Machine-learning estimates for known or invented materials (not calculations)

We ran ML-HSE06 + spin-orbit coupling on Hg$_{0.125}$Cd$_{0.875}$S$_{0.25}$Se$_{0.75}$/InGaP (In fraction 0.75), pseudomorphic on GaSb(110) (remark: this method failed a lab check) and found that its band offset CBM(In$_{0.75}$Ga$_{0.25}$P) − CBM(Hg$_{0.125}$Cd$_{0.875}$S$_{0.25}$Se$_{0.75}$) is 0.05 eV.
When Si$_{0.6875}$Ge$_{0.1875}$Sn$_{0.125}$/Si$_{0.71875}$Ge$_{0.1875}$Sn$_{0.09375}$, pseudomorphic on Si(110) is calculated with ML-HSE06 + spin-orbit coupling (remark: this method failed a lab check), the band offset CBM(Si$_{0.71875}$Ge$_{0.1875}$Sn$_{0.09375}$) − CBM(Si$_{0.6875}$Ge$_{0.1875}$Sn$_{0.125}$) is 0.05 eV.
When ZnCdSe (Zn fraction 0.5625)/GaAsSb (Sb fraction 0.9375), pseudomorphic on AlAs$_{0.375}$Sb$_{0.625}$(001) is calculated with ML-HSE06 + spin-orbit coupling (remark: this method failed a lab check), the band offset CBM(GaAs$_{0.0625}$Sb$_{0.9375}$) − CBM(Zn$_{0.5625}$Cd$_{0.4375}$Se) is 0.45 eV.
We ran ML-HSE06 + spin-orbit coupling on ZnSTe (Te fraction 0.875)/AlAsSb (Sb fraction 0.8125), pseudomorphic on GaSb(001) (remark: this method failed a lab check) and found that its band offset CBM(AlAs$_{0.1875}$Sb$_{0.8125}$) − CBM(ZnS$_{0.125}$Te$_{0.875}$) is 0.05 eV.
When AlAsSb (Sb fraction 0.0625)/AlGaAs (Al fraction 0.375), pseudomorphic on GaAs(001) is calculated with ML-HSE06 + spin-orbit coupling (remark: this method failed a lab check), the band offset CBM(Al$_{0.375}$Ga$_{0.625}$As) − CBM(AlAs$_{0.9375}$Sb$_{0.0625}$) is 0.24 eV.
We ran ML-HSE06 + spin-orbit coupling on In0.25Al0.125Ga0.625N/AlN on ZnO(10−10) (remark: this method failed a lab check) and found that its band offset CBM(AlN) − CBM(In$_{0.25}$Al$_{0.125}$Ga$_{0.625}$N) is 1.56 eV.
We ran ML-HSE06 + spin-orbit coupling on Zn0.625Cd0.375Te/Hg0.75Cd0.25Te on Zn0.75Cd0.25Te(001) (remark: this method failed a lab check) and found that its band offset CBM(Hg$_{0.75}$Cd$_{0.25}$Te) − CBM(Zn$_{0.625}$Cd$_{0.375}$Te) is -1.16 eV.
When AlAs/GaAsP (P fraction 0.4375), pseudomorphic on GaAs(110) is calculated with ML-HSE06 + spin-orbit coupling (remark: this method failed a lab check), the band offset CBM(GaAs$_{0.5625}$P$_{0.4375}$) − CBM(AlAs) is 0.07 eV.